Estimates, from a fitted model

ML-estimated lattice constant a [ångströms]
Ce2ZnGe2 (P4/mbm): 6.91
DyMnNO (P4/nmm): 3.635
KBeGa3H12 (R3): 8.54
HfGa10Pt2 (P42/nnm): 7.55
PAu3Al7 (R-3c): 6.97
Mn4N0.79C0.21 (Pm-3m): 3.974
TlP0.02As1.98O6 (P-31m): 5.129
CaTaPt2 (P6222): 4.763
Er1.98Y0.02Ni1.78In (P4/mbm): 7.51
Dy26In9Rh8 (P4/mbm): 10.32
WTeTl (P63mc): 4.858
La2FeCo0.97Mn0.03O6 (R-3c): 5.650
Nd3Co13Te2 (P6/mmm): 5.185
Ca2FeRuSe6 (Fm-3m): 9.73
Ba5As3 (I4/mcm): 9.12
Li3Ag2Si0.06Ge2.94 (P42/nnm): 6.96